ML estimates for materials that may not exist.

With ML-r2SCAN with hybrid band edges, we obtain for a GaN channel with an a-Al0.5Ti0.5O1.5N0.17 dielectric (remark: a learned potential made the glass; this method failed a lab check) an electron barrier of 1.03 eV.

With ML-r2SCAN with hybrid band edges, we obtain for a 3C-SiC channel with an a-Zr0.6Pb0.4O2 dielectric (remark: a learned potential made the glass; this method failed a lab check) an electron barrier of 1.41 eV.

With ML-r2SCAN with hybrid band edges, we obtain for a 4H-SiC channel with an a-Ga0.6Al0.4O1.5 dielectric (remark: a learned potential made the glass; this method failed a lab check) an electron barrier of -0.46 eV.

With ML-r2SCAN with hybrid band edges, we obtain for a 4H-SiC channel with an a-Nb0.6Sc0.4O2.1 dielectric (remark: a learned potential made the glass; this method failed a lab check) an electron barrier of -0.13 eV.

With ML-r2SCAN with hybrid band edges, we obtain for an InGaAs2 channel with an a-Ta0.6Dy0.4O2.1 dielectric (remark: a learned potential made the glass; this method failed a lab check; 4f levels left out) an electron barrier of 2.44 eV.

With ML-r2SCAN with hybrid band edges, we obtain for amorphous P0.8Ga0.2O2.3 on 4H-SiC (remark: a learned potential made the glass; this method failed a lab check) an electron barrier of 3.92 eV.

Calculations on a 3C-SiC channel with an a-GeO dielectric with ML-r2SCAN with hybrid band edges (remark: a learned potential made the glass; this method failed a lab check) yield an electron barrier of 1.50 eV.

With ML-r2SCAN with hybrid band edges, we obtain for a 4H-SiC channel with an a-Ti0.6In0.4O1.8 dielectric (remark: a learned potential made the glass; this method failed a lab check) an electron barrier of -0.53 eV.

With ML-r2SCAN with hybrid band edges, we obtain for an AlGaAs2 channel with an a-B0.8Ta0.2O1.7 dielectric (remark: a learned potential made the glass; this method failed a lab check) an electron barrier of 1.27 eV.

Calculations on amorphous Be0.7La0.3O1.15 on monolayer MoS2 with ML-r2SCAN with hybrid band edges (remark: a learned potential made the glass; this method failed a lab check) yield an electron barrier of 3.75 eV.

With ML-r2SCAN with hybrid band edges, we obtain for a GaN channel with an a-Si0.9Ga0.1O1.67N0.19 dielectric (remark: a learned potential made the glass; this method failed a lab check) an electron barrier of 3.42 eV.

Calculations on a Si3Ge channel with an a-Ti0.6Al0.4O1.8 dielectric with ML-r2SCAN with hybrid band edges (remark: a learned potential made the glass; this method failed a lab check) yield an electron barrier of 0.59 eV.

With ML-r2SCAN with hybrid band edges, we obtain for a Ge channel with an a-Nb0.8Sr0.2O1.6N0.4 dielectric (remark: a learned potential made the glass; this method failed a lab check) an electron barrier of 1.05 eV.

Calculations on a SiGe channel with an a-SiO1.22N0.52 dielectric with ML-r2SCAN with hybrid band edges (remark: a learned potential made the glass; this method failed a lab check) yield an electron barrier of 3.07 eV.

With ML-r2SCAN with hybrid band edges, we obtain for a WS2 monolayer channel with an a-Al0.7Si0.3O1.2N0.3 dielectric (remark: a learned potential made the glass; this method failed a lab check) an electron barrier of 1.82 eV.

With ML-r2SCAN with hybrid band edges, we obtain for an InAlAs2 channel with an a-Ta0.9Ge0.1O2.45 dielectric (remark: a learned potential made the glass; this method failed a lab check) an electron barrier of 0.96 eV.

With ML-r2SCAN with hybrid band edges, we obtain for a Si channel with an a-Al0.9Sr0.1O1.45 dielectric (remark: a learned potential made the glass; this method failed a lab check) an electron barrier of 1.57 eV.

Calculations on amorphous Hf0.9Al0.1O1.19N0.51 on Ga2AsP with ML-r2SCAN with hybrid band edges (remark: a learned potential made the glass; this method failed a lab check) yield an electron barrier of 1.08 eV.

With ML-r2SCAN with hybrid band edges, we obtain for a GaN channel with an a-Ba0.8Si0.2O1.2 dielectric (remark: a learned potential made the glass; this method failed a lab check) an electron barrier of 1.35 eV.

With ML-r2SCAN with hybrid band edges, we obtain for amorphous Si0.8B0.2O1.9 on 4H-SiC (remark: a learned potential made the glass; this method failed a lab check) an electron barrier of 3.29 eV.

With ML-r2SCAN with hybrid band edges, we obtain for amorphous TaYO4 on InAs (remark: a learned potential made the glass; this method failed a lab check) an electron barrier of 3.08 eV.

With ML-r2SCAN with hybrid band edges, we obtain for a MoSe2 monolayer channel with an a-Hf0.8Sr0.2O1.8 dielectric (remark: a learned potential made the glass; this method failed a lab check) an electron barrier of 2.62 eV.

Calculations on a 4H-SiC channel with an a-TaO2.14N0.24 dielectric with ML-r2SCAN with hybrid band edges (remark: a learned potential made the glass; this method failed a lab check) yield an electron barrier of 0.13 eV.

Calculations on a 4H-SiC channel with an a-Zr0.8B0.2O1.63N0.18 dielectric with ML-r2SCAN with hybrid band edges (remark: a learned potential made the glass; this method failed a lab check) yield an electron barrier of 0.29 eV.